ML estimates for possibly hypothetical materials.

ML-r2SCAN with spin–orbit coupling predicts that C10H8CdSr2I2N2 in P21/c has a conduction-band spin-splitting coefficient α of 0.0000 eV Å.

ML-r2SCAN with spin–orbit coupling predicts that SrBa3S4 in Cmmm has a conduction-band spin-splitting coefficient α of 0.0000 eV Å.

ML-r2SCAN with spin–orbit coupling predicts that the barium magnesium sulfide Ba2MgS3 in Pnma has a conduction-band spin-splitting coefficient α of 0.0000 eV Å.

ML-r2SCAN with spin–orbit coupling gives Ba6Hf3In4Te13S5 in P-1 a conduction-band spin-splitting coefficient α of 0.0000 eV Å.